# Predictions of a model fitted to DFT for possibly hypothetical materials

With ML-G0W0 with spin-orbit coupling, we obtain for Al3InAg4I16 (aluminum indium silver iodide) (#62) an estimated E_gap of 3.2 eV.
With ML-HSE06, we obtain for Sc2Te3 (Pnma) an estimated E_gap of 0.4 eV.
Calculations on Mg14MnTiO16 (P1) with ML-HSE06 yield an estimated E_gap of 2.4 eV.
Calculations on Ni2(SO4)3 (C2/c) with ML-HSE06 yield an estimated E_gap of 0.5 eV.